# Neural-network predictions for real and hypothetical materials

Compound, Theory, Remark, Hole barrier from the first layer into the second [eV]
GaAs0.8125P0.1875/Al0.75Ga0.25As0.75Sb0.25 on GaAs(001), ML-HSE06+SOC, this method failed a lab check, -0.1
ZnSe/In0.125Al0.0625Ga0.8125As on GaAs0.3125P0.6875(001), ML-HSE06+SOC, this method failed a lab check, -1.0
Si0.28125Ge0.71875/Si0.90625Sn0.09375 heterojunction on a (001) Si substrate, ML-HSE06+SOC, this method failed a lab check, 0.4
GaAs0.875P0.125/GaAs heterojunction on a (001) In0.25Al0.75P substrate, ML-HSE06+SOC, this method failed a lab check, -0.1
Si/Si0.9375Ge0.0625 on Si(001), ML-HSE06+SOC, this method failed a lab check, -0.1
GaAs0.375Sb0.625/Al0.6875Ga0.3125P on GaAs(001), ML-HSE06+SOC, this method failed a lab check, 1.5
In0.5Ga0.5As/InAs0.75P0.25 on InP(001), ML-HSE06+SOC, this method failed a lab check, 0.0
In0.1875Ga0.8125N/Al0.5Ga0.5N heterojunction on a (0001) GaN substrate, ML-HSE06+SOC, this method failed a lab check, 0.6
Hg0.6875Cd0.3125Te/Zn0.1875Mg0.8125Te heterojunction on a (001) GaSb substrate, ML-HSE06+SOC, this method failed a lab check, 1.0
In0.875Al0.125P/In0.25Al0.625Ga0.125As0.1875P0.8125 heterojunction on a (001) GaAs substrate, ML-HSE06+SOC, this method failed a lab check, 0.3
In0.0625Ga0.9375Sb/GaSb heterojunction on a (001) InAs substrate, ML-HSE06+SOC, this method failed a lab check, 0.0
In0.625Ga0.375As0.9375P0.0625/Al0.6875Ga0.3125Sb heterojunction on a (001) In0.25Al0.75As substrate, ML-HSE06+SOC, this method failed a lab check, -0.6
InAs0.0625Sb0.9375/GaAs0.125Sb0.875 heterojunction on a (001) GaP substrate, ML-HSE06+SOC, this method failed a lab check, 0.3
In0.5Ga0.5As0.9375P0.0625/In0.875Ga0.125As heterojunction on a (001) AlSb substrate, ML-HSE06+SOC, this method failed a lab check, 0.1
In0.5Ga0.5Sb/InAs on InAs(001), ML-HSE06+SOC, this method failed a lab check, 0.8
Zn0.1875Cd0.8125Se/In0.6875Ga0.3125As0.3125P0.6875 heterojunction on a (001) InP substrate, ML-HSE06+SOC, this method failed a lab check, -0.5
InAs0.375P0.625/In0.8125Al0.1875Sb on AlSb(001), ML-HSE06+SOC, this method failed a lab check, -0.8
Hg0.625Cd0.375S/In0.0625Al0.9375As on AlSb(001), ML-HSE06+SOC, this method failed a lab check, -0.5
GaAs0.875Sb0.125/Al0.375Ga0.625As heterojunction on a (001) GaAs substrate, ML-HSE06+SOC, this method failed a lab check, 0.4
GaSb/GaAs0.0625Sb0.9375 heterojunction on a (001) ZnTe substrate, ML-HSE06+SOC, this method failed a lab check, 0.0
In0.25Ga0.75P/AlP0.6875Sb0.3125 heterojunction on a (110) Ge substrate, ML-HSE06+SOC, this method failed a lab check, -0.2
Al0.8125Ga0.1875As0.25P0.75/In0.1875Ga0.8125As0.75P0.25 on GaAs(001), ML-HSE06+SOC, this method failed a lab check, -0.6
GaAs0.5P0.5/GaAs0.875Sb0.125 heterojunction on a (110) GaAs substrate, ML-HSE06+SOC, this method failed a lab check, -0.4
Ge/Si0.5625Ge0.4375 heterojunction on a (001) Si0.78125Ge0.21875 substrate, ML-HSE06+SOC, this method failed a lab check, 0.6